Estimates from a network trained on simulations for known or invented materials:

[ML-r²SCAN+rVV10] bilayer SbCoTe4 (remark: this method failed a lab check): work of adhesion = 0.458 J m-2
[ML-r²SCAN+rVV10] bilayer of HfOsS₄ (remark: this method failed a lab check): work of adhesion = 0.326 J m-2
[ML-r²SCAN+rVV10] bilayer of Rh₂Ge₄O₁₁ (remark: this method failed a lab check): work of adhesion = 0.397 J m-2
[ML-r²SCAN+rVV10] bilayer of Hf₂Te₅ (remark: this method failed a lab check): work of adhesion = 0.351 J m-2
[ML-r²SCAN+rVV10] bilayer of TaIrSe₄ (remark: this method failed a lab check): work of adhesion = 0.340 J m-2
[ML-r²SCAN+rVV10] bilayer of AuSeCl (remark: this method failed a lab check): work of adhesion = 0.256 J m-2
[ML-r²SCAN+rVV10] bilayer of CuCl(OH) (remark: this method failed a lab check): work of adhesion = 0.449 J m-2
[ML-r²SCAN+rVV10] bilayer AgTiP2Te6 (remark: this method failed a lab check): work of adhesion = 0.302 J m-2
[ML-r²SCAN+rVV10] bilayer of TiB₂Se₆ (remark: this method failed a lab check): work of adhesion = 0.303 J m-2
[ML-r²SCAN+rVV10] bilayer of NaLu(OH)₄ (remark: this method failed a lab check): work of adhesion = 0.562 J m-2
[ML-r²SCAN+rVV10] bilayer ZnGa2S4 (remark: this method failed a lab check): work of adhesion = 0.383 J m-2
[ML-r²SCAN+rVV10] bilayer of TaTe₂ (remark: this method failed a lab check): work of adhesion = 0.413 J m-2
[ML-r²SCAN+rVV10] bilayer of MnBr₂ (remark: this method failed a lab check): work of adhesion = 0.195 J m-2
[ML-r²SCAN+rVV10] bilayer of NbOsSe₄ (remark: this method failed a lab check): work of adhesion = 0.366 J m-2
[ML-r²SCAN+rVV10] bilayer of YTe₂Cl (remark: this method failed a lab check): work of adhesion = 0.316 J m-2
[ML-r²SCAN+rVV10] bilayer of SnSe (remark: this method failed a lab check): work of adhesion = 0.494 J m-2
[ML-r²SCAN+rVV10] bilayer TaS3 (remark: this method failed a lab check): work of adhesion = 0.345 J m-2
[ML-r²SCAN+rVV10] bilayer of Sb₂Se₂S (remark: this method failed a lab check): work of adhesion = 0.297 J m-2
[ML-r²SCAN+rVV10] bilayer of CrCl₂O₄ (remark: this method failed a lab check): work of adhesion = 0.302 J m-2
[ML-r²SCAN+rVV10] bilayer In2Se5 (remark: this method failed a lab check): work of adhesion = 0.317 J m-2
[ML-r²SCAN+rVV10] bilayer of LuPS₄ (remark: this method failed a lab check): work of adhesion = 0.228 J m-2
[ML-r²SCAN+rVV10] bilayer TiVS4 (remark: this method failed a lab check): work of adhesion = 0.345 J m-2
[ML-r²SCAN+rVV10] bilayer of SiGeSe (remark: this method failed a lab check): work of adhesion = 0.278 J m-2
[ML-r²SCAN+rVV10] bilayer of SbOSe₂ (remark: this method failed a lab check): work of adhesion = 0.321 J m-2
[ML-r²SCAN+rVV10] bilayer CuAlP2Se6 (remark: this method failed a lab check): work of adhesion = 0.270 J m-2
[ML-r²SCAN+rVV10] bilayer of RhNiS₄ (remark: this method failed a lab check): work of adhesion = 0.725 J m-2
[ML-r²SCAN+rVV10] bilayer of InAlP₂S₆ (remark: this method failed a lab check): work of adhesion = 0.245 J m-2
[ML-r²SCAN+rVV10] bilayer of ZrBr (remark: this method failed a lab check): work of adhesion = 0.277 J m-2
[ML-r²SCAN+rVV10] bilayer of FeC₄N₂H₈O₄ (remark: this method failed a lab check): work of adhesion = 0.443 J m-2
[ML-r²SCAN+rVV10] bilayer Sb2S2O (remark: this method failed a lab check): work of adhesion = 0.352 J m-2
[ML-r²SCAN+rVV10] bilayer of TaSe₃ (remark: this method failed a lab check): work of adhesion = 0.381 J m-2
[ML-r²SCAN+rVV10] bilayer of Pd₂CSe₂ (remark: this method failed a lab check): work of adhesion = 0.415 J m-2